Estimates for ideal, clean interfaces

P-3m1 SrZn2As2(0001) on P-3m1 Ac2O3(0001)
functional: ML-r²SCAN+rVV10
work of separation: 1.4 J/m²